Be2AlO2N (P6_3mc) by ML-DFT-HSE06 => estimated band gap 7.29 eV
AlAsSe3 (P2_1) by ML-HSE06+D3 => estimated band gap 2.16 eV
Li3Ga3OI7 (Cc) by ML-DFT-HSE06 => estimated band gap 2.81 eV
Y3Al3Cr2O12 (Ia-3d) by ML-DFT-HSE06 => estimated band gap 5.07 eV
CuPt2S4 (P2/m) by ML-DFT-HSE06 => estimated band gap 0.90 eV
Li2CdSCl2 (Cmc21) by ML-DFT-HSE06 => estimated band gap 4.33 eV
Rb2OsBr6 (I4/mmm) by ML-DFT-HSE06 => estimated band gap 1.35 eV
ZrHf2N4 (P-42_1m) by ML-DFT-HSE06 => estimated band gap 1.22 eV